Formula	Space group	Theory	Remark	Result
GaP/InAs on InP(001)	-	ML-HSE06 + spin-orbit coupling	this method failed a lab check	VBM of GaP relative to InAs -0.2 eV
MgNiGe(301) slab	I4/mmm	ML-r2SCAN	-	surface energy γ 1.1 J/m^2